# Machine-learning estimates for real and hypothetical materials

When dilute-limit Ir incorporation in bcc gold is calculated with ML-r2SCAN, the heat of solution with respect to the pure elemental solute is 1.28 eV.